Learned estimates of DFT results for real and hypothetical materials (not first-principles results)

crystal & theory & remark & work of separation [J/m²] \\
\hline
body-centered cubic W(100) covered by PdGe(011) & ML-r2SCAN+rVV10 & this method failed a lab check & 3.96 \\
Cu(111) covered by CaWO₄(112), coincidence cell 2 & ML-r2SCAN+rVV10 & this method failed a lab check & 0.95 \\
BaZrO₃(110) covered by NiSi(001) & ML-r2SCAN+rVV10 & this method failed a lab check & 1.75 \\
Cu₂GeTe₃(010) covered by Ta(110) & ML-r2SCAN+rVV10 & this method failed a lab check & 2.52 \\
Pm-3m KHgF3(110) on Pm-3m LaZn(100), fit 3 & ML-r2SCAN+rVV10 & this method failed a lab check & 4.12 \\
Bi₂Te₃(0001) covered by Co₂AlSi₂(011̄1) & ML-r2SCAN+rVV10 & this method failed a lab check & 0.70 \\
Lu(0001) covered by Mo(110) & ML-r2SCAN+rVV10 & this method failed a lab check & 3.78 \\
rhombohedral GeTe(112̄0) covered by Sc₂O₃(100) & ML-r2SCAN+rVV10 & this method failed a lab check & 0.93 \\
Fm-3m Al(100) on Cm InGa3N4(010) [wurtzite (11-20)] & ML-r2SCAN+rVV10 & this method failed a lab check & 2.18 \\
Ru₇B₃(0001) covered by Zn(0001) & ML-r2SCAN+rVV10 & this method failed a lab check & 3.71 \\
P63/mmc MoS2(0001) on F-43m InP(110) & ML-r2SCAN+rVV10 & this method failed a lab check & 0.26 \\
Ru₂Si(010) covered by Mo₅Si₃(101) & ML-r2SCAN+rVV10 & this method failed a lab check & 4.81 \\
Sn₂S₃(001) covered by CaTe(100) & ML-r2SCAN+rVV10 & this method failed a lab check & 0.28 \\
TbMg(110) covered by Mg(101̄0) & ML-r2SCAN+rVV10 & this method failed a lab check & 1.71 \\
rhombohedral GeTe(112̄0) covered by Pd₂Si(101̄0) & ML-r2SCAN+rVV10 & this method failed a lab check & 1.45 \\
Cmcm Pd3S(001) on Fm-3m KBr(100), fit 2 & ML-r2SCAN+rVV10 & this method failed a lab check & 0.69 \\